Estimates, from a fitted model

For each compound: ML-estimated bulk modulus [GPa]; ML-estimated formation enthalpy [eV per atom]; ML-estimated highest phonon frequency [cm⁻¹]
Mg0.962Al0.098Si0.658Ge0.282O2.989 (Pnma, no. 62) | 154, -3.0, 1013
CsAs2Rh2 | 48.1, -0.67, 306
Ba3MoNb0.9Ta0.1O8.5 (R-3m, no. 166) | 72, -3.0, 922
Ga50N2 | 62, -0.03, 375
DyRu6Sn6 | 150, -0.30, 277
CuIPr | 32.3, -0.9, 183
Fe2.46Ce0.058Al0.232O4 | 197, -1.9, 727
Ga0.15Fe0.85O2Li | 144, -2.0, 664